Estimated by a model fitted to DFT

formula & space group & system & functional & result \\
\hline
4H-SiC & P6$_{3}$mc & (Cl$_{Si}$ + Co$_{i}$) complex & ML-predicted DFT-HSE06 & binding energy E$_{b}$ (Cl$_{Si}$′ + Co$_{i}^{×}$ ⇌ (Cl$_{Si}$–Co$_{i}$)′, > 0 is attractive) 2.26 eV \\
HfO$_{2}$ & Pca2$_{1}$ & (P$_{Hf}$ + O$_{i}$) complex & estimated DFT-HSE06 & binding energy E$_{b}$ (P$_{Hf}^{•}$ + O$_{i}^{•}$ ⇌ (P$_{Hf}$–O$_{i}$)$^{••}$, > 0 is attractive) 0.74 eV \\
wurtzite GaN & P6$_{3}$mc & (Be$_{Ga}$ + Br$_{N}$) complex & estimated DFT-HSE06 & binding energy E$_{b}$ (neutral pair from neutral constituents, > 0 is attractive) 4.26 eV \\
θ-Al2O3 & C2/m & interstitial Co next to interstitial Li & ML-DFT-HSE06 & binding energy E$_{b}$ (Co$_{i}$′ + Li$_{i}^{•}$ ⇌ (Co$_{i}$–Li$_{i}$)$^{×}$, > 0 is attractive) 1.18 eV \\